Formula & Symmetry & Method & ΔEf [eV atom⁻¹] \\
\hline
monoclinic Ag8Pd2Zn & C2/m, no. 12 & ML-r2SCAN meta-GGA & -0.07 \\